## tetragonal La2 Ni2 Zn1 in P4/mbm
ML-DFT-r2SCAN results
Drude plasma frequency: 3.5 eV

## orthorhombic Ga1 Mg2 Pt3 in Cmmm
ML-DFT-r2SCAN results
Drude plasma frequency: 6.7 eV

## orthorhombic Pb1 Pd1 Sr1 in Pnma
ML-DFT-r2SCAN results
Drude plasma frequency: 3.3 eV

## tetragonal Cu1 Hf5 Mn4 in P4/mmm
ML-DFT-r2SCAN results
Drude plasma frequency: 3.2 eV

## monoclinic Cu3 Ni1 Y3 in C2/m
ML-DFT-r2SCAN results
Drude plasma frequency: 3.0 eV

## tetragonal Co2 Ni1 Pt1 Si4 in P4mm
ML-DFT-r2SCAN results
Drude plasma frequency: 4.5 eV

## tetragonal As2 Co3 Hf1 V4 in P4mm
ML-DFT-r2SCAN results
Drude plasma frequency: 2.4 eV

## orthorhombic Si1 Y2 Zn5 in Cmcm
ML-DFT-r2SCAN results
Drude plasma frequency: 3.3 eV

## hexagonal Pt3 Pu2 Si1 in P63/mmc
ML-DFT-r2SCAN results
Drude plasma frequency: 1.9 eV

## tetragonal As2 Ca2 In1 Ir5 in P4/mbm
ML-DFT-r2SCAN results
Drude plasma frequency: 3.5 eV

## Ba8Hf2Sc2Pd in P4/mmm
ML-DFT-r2SCAN results
Drude plasma frequency: 1.7 eV

## CeTiNP in P-3m1
ML-DFT-r2SCAN results
Drude plasma frequency: 2.0 eV

## tetragonal Cu1 Rh1 Sb2 Zn2 in I-42d
ML-r2SCAN+rVV10, from the Fermi surface results
directionally averaged Drude plasma energy: 5.3 eV

## cubic As1 C1 Hf2 Zr2 in F-43m
ML-DFT-r2SCAN results
Drude plasma frequency: 3.1 eV

## cubic Hf1 Mo15 in Pm-3m
ML-DFT-r2SCAN results
Drude plasma frequency: 6.9 eV

## La4Ru3 in I-43m
ML-DFT-r2SCAN results
Drude plasma frequency: 1.6 eV

## HfSc2Ni4P4 in Pm
ML-DFT-r2SCAN results
Drude plasma frequency: 1.7 eV

## triclinic Fe3 Ge4 Os3 Y1 in P-1
ML-DFT-r2SCAN results
Drude plasma frequency: 1.6 eV

## orthorhombic Cu14 Ni1 Si1 in Amm2
ML-DFT-r2SCAN results
Drude plasma frequency: 5.6 eV

## tetragonal Fe2 Mn1 Pd1 in P-4m2
ML-DFT-r2SCAN results
Drude plasma frequency: 4.5 eV

## tetragonal Er1 Mg5 Pd1 in P4/mmm
ML-DFT-r2SCAN results
Drude plasma frequency: 4.9 eV

## hexagonal Hg3 Sb3 Zr10 in P-62m
ML-DFT-r2SCAN results
Drude plasma frequency: 2.3 eV

## orthorhombic Co2 Hf2 Zn1 in Amm2
ML-DFT-r2SCAN results
Drude plasma frequency: 2.8 eV

## Ca2RhIn3 in Pmma
ML-DFT-r2SCAN results
Drude plasma frequency: 3.6 eV